Machine-learning estimates, not calculations

## 4H-SiC, C vacancy beside Bi replacing a C atom
surrogate HSE06 results
binding energy (positive if they attract) (Bi_C(+1) + v_C(+1) → Bi_C–v_C(+2)): 1.58 eV

## m-HfO2, first-neighbour pair formed by Sc occupying one Hf site and Ta occupying one Hf site
surrogate HSE06 results
binding energy with the Fermi level at the conduction band's bottom: -0.15 eV